According to ML-r2SCAN+rVV10, Sb and Te on each other's sites in Sb₈Te₉ (R3̄m, rhombohedral) (charge: 0) has a swap energy ΔE_swap for two nearby atoms of 0.25 eV.
At the ML-r2SCAN level, Si and Zn on each other's sites in Zn₂SiS₄ (R3̄, rhombohedral) (charge: 0) shows a swap energy ΔE_swap for two nearby atoms of 2.50 eV.
According to ML-r2SCAN, Ge and Mn on each other's sites in MnGe₂ (Cmcm, orthorhombic) (charge: 0) has a swap energy ΔE_swap for two nearby atoms of 2.00 eV.
According to ML-r2SCAN, Cu and As on each other's sites in ZrCuAs2 (P4/nmm) (charge: 0) has a swap energy ΔE_swap for two nearby atoms of 2.10 eV.